Machine-learning estimates, not calculations

Crystal, Space group, System, Theory, Remark, Result
baddeleyite (zirconium(IV) oxide), -, Li_Zr-Ta_Zr complex, ML-predicted HSE, shallow levels aren't counted, transition level above valence band (+1/0) 0.93 eV
hcp elemental ruthenium, -, vacancy-mediated N diffusion on the Ru sublattice, ML-predicted r²SCAN, -, migration barrier 1.78 eV
rutile germanium(IV) oxide, -, "vacancy-mediated Sr diffusion on the Ge sublattice, charge state -6", ML-predicted r²SCAN, -, migration barrier 2.62 eV
β-trisilicon tetranitride, -, Fe_Si-V_Si complex, ML-HSE, shallow levels aren't counted, transition level above valence band (-5/-6) 5.19 eV
zinc-blende gallium monophosphide, F-43m, Y_Ga-Li_i complex, ML-estimated HSE, -, binding energy (positive if they attract) (Y_Ga(0) + Li_i(+1) → Y_Ga–Li_i(+1)) 0.13 eV
diamond-cubic germanium, -, Al_Ge-Zn_Ge complex, surrogate HSE, -, binding energy (positive if they attract) (Fermi level at mid-gap) -0.78 eV
quartz (silicon(IV) oxide), P3_221, Al_Si-H_i complex, estimated HSE, shallow levels aren't counted, transition level above valence band (0/-2) 6.41 eV
orthorhombic hafnium(IV) oxide, Pca2_1, As_Hf-O_i complex, ML-HSE, -, binding energy (positive if they attract) (As_Hf(-3) + O_i(-2) → As_Hf–O_i(-5)) -0.06 eV